Values estimated by a neural network for possibly hypothetical materials.

At the ML-DFT-r2SCAN level, Sr₂RhGa₆ (space group P-3m1) shows a spectral extent of optical hyperbolicity of 0.000 eV.

According to ML-DFT-r2SCAN, Y2Co3PtGa4 (space group P-4m2) has a Poisson ratio of 0.347.

At the ML-DFT-r2SCAN level, Ti₃S (space group Cmcm) shows a vibrational free energy F_vib at T = 600 K of -86 meV per atom.

According to ML-DFT-r2SCAN, Sc8Ta3AsC15 (space group Immm) has a stiffness coefficient c11 of 371 GPa.

According to ML-DD-r²SCANH, CH₃EuO₇S (space group P4₁) has a DD-r²SCANH E_g(min. direct) − E_g(fundamental) of 0.022 eV.

At the ML-DFT-HSE06 level, the (001) surface of K3LuAs2S8 (space group C2/c) (from the bulk band edges) shows an E_vac − E_CBM of 2.73 eV.

At the ML-r²SCAN with HSE06 band edges level, the interface between LaRu₂ and 3C-SiC(100) (remark: this method failed a lab check) shows a φ_Bp of 1.72 eV.

According to ML-DFT-r2SCAN, Ba₂AgYO₄ (space group P4/mmm) has a cell volume per atom of 19.4 Å³/atom.

At the ML-DFT-r2SCAN level, TiPt₃ (space group P6₃/mmc) shows a max. phonon frequency of 261 cm-1.

At the ML-DFT-r2SCAN level, ScCoFe (space group P4/nmm) shows a bare intraband plasma frequency ħω_p of 3.90 eV.

At the ML-DFT-r2SCAN level, LiSc₄Ni (space group F-43m) shows a largest local moment of 0.125 μ_B.

According to ML-r²SCAN+SOC, LiPaSb₂S₆ (space group R3) has a r²SCAN energy gap with spin-orbit interaction of 1.33 eV.

According to ML-DFT-r2SCAN, PbIr₂O₆ (space group Cmmm) has an absolute value of the spin polarization at E_F of 1.5 %.

According to ML-DFT-r2SCAN, ScCe4B6 (space group Cmmm) has a visible light transmittance of a 10 nm film of 27.0 %.

At the ML-r²SCAN+rVV10 shifted to the HSE06 gap level, K2HfBr5Cl (space group I4mm) shows an α_dir(589 nm) of 0.0 per μm.

According to ML-DFT-r2SCAN, SnTa3S6 (space group P63/mcm) has a reflectivity at 550 nm of 36.0 %.

According to ML-DFT-r2SCAN, Mn₅B₃ (space group I4/mcm) has a mass per unit volume of 6.87 g cm⁻³.

According to ML-DFT-r2SCAN, YBO₂Se (space group Cmc2₁) has a k²_max (thickness-shear mode) of 0.0 %.

According to ML-DFT-r2SCAN, Ra₄PtF (space group Pmmm) has a small-sphere absorption in water over the 700–1350 nm range of 11.7 μm²/μm³.

According to ML-DFT-r2SCAN, BaCuAlGe2 (space group I-4m2) has a d(log moment)/d(log volume) of 0.75.

According to ML-r²SCAN+rVV10, C6H8CuI2N2 (space group P21/m) has a vibrational free energy F_vib at T = 600 K of 110 meV per atom.

According to ML-DFT-r2SCAN, K₃Au₅In (space group Imma) has a minimum plasma frequency of 2.12 eV.

At the ML-r²SCAN+SOC level, BaNb₈O₂₁ (space group P-1) shows a conduction band spin splitting parameter α_c of 0.0000 eV Å.

At the ML-r²SCAN+rVV10 level, InSbSe (space group Pm) shows a vibrational free energy F_vib at T = 1000 K of -502 meV per atom.